{"compound": "GdO₉Ta₃", "space_group": "No. 62", "system": "Hᵢ", "method": "an ML model of the study of a defect (r²SCAN, against HSE06's band edges)", "remark": "further charges may be stable", "ΔH_f of the defect at E_F = E_VBM + E_g/2 in its most favorable growth limit [eV]": -0.03}
{"compound": "amorphous Si-P-Y-O (cation ratio Si:P:Y = 66:20:14)", "method": "ML-r2SCAN meta-GGA", "remark": "a learned potential made the glass", "static dielectric constant ε_0": 5.21}
{"compound": "Cs₂MoO₅(100) surface", "space_group": "No. 1", "method": "ML-r2SCAN meta-GGA", "ionisation energy [eV]": 5.08}
{"compound": "F₆MnNiZn(010) surface", "space_group": "No. 3", "system": "from the bulk band edges", "method": "ML-r²SCAN+U", "ionisation energy [eV]": 6.84}
{"compound": "silver tetrafluoroaurate", "space_group": "No. 140", "system": "S_{F}", "method": "ML-r²SCAN with HSE06 band edges", "remark": "further charges may be stable", "ε(-/0) − E_v [eV]": 1.89}
{"compound": "MnPSe₄", "space_group": "No. 12", "method": "ML-r²SCAN+rVV10", "shear elastic modulus [GPa]": 22.7}
{"compound": "GaSb(100) contacted by Ti₃AlC₂", "method": "ML-r²SCAN with HSE06 band edges", "remark": "this method failed a lab check", "Schottky barrier to the conduction band [eV]": 0.36}
{"compound": "CuF₁₁Pd₂", "space_group": "No. 72", "method": "ML-r²SCAN+rVV10, from the Fermi surface", "⟨ħω_p⟩ [eV]": 0.66}
{"compound": "N₃Ta₂W", "space_group": "No. 189", "system": "neutral V_{N}, at the N-rich extreme", "method": "ML-r2SCAN meta-GGA", "defect formation enthalpy ΔH_f [eV]": 2.06}
{"compound": "TaAlBSbO8", "space_group": "R-3", "method": "ML-r²SCAN+rVV10", "shear elastic modulus [GPa]": 138}
{"compound": "Ba₂HfKO₇Ta", "space_group": "No. 123", "method": "ML-r2SCAN meta-GGA", "estimated energy gap [eV]": 2.61}
{"compound": "F₆LiTl₃", "space_group": "No. 225", "method": "ML-HSE06 hybrid DFT", "estimated energy gap [eV]": 4.30}
{"compound": "FeLaMg", "space_group": "No. 63", "method": "ML-r2SCAN meta-GGA", "shear elastic modulus [GPa]": 20.7}
{"compound": "B₃NO₉Si₃", "space_group": "No. 155", "method": "an ML model of an optimally tuned hybrid", "estimated energy gap [eV]": 9.57}
{"compound": "BaWRe2N6", "space_group": "Amm2", "system": "(101) surface", "method": "ML-r2SCAN meta-GGA", "workfunction [eV]": 4.14}
{"compound": "amorphous Si-Y-B-O (cation ratio Si:Y:B = 51:44:5)", "method": "ML-r²SCAN+rVV10", "remark": "a learned potential made the glass", "mass per unit volume [g/cm³]": 3.73}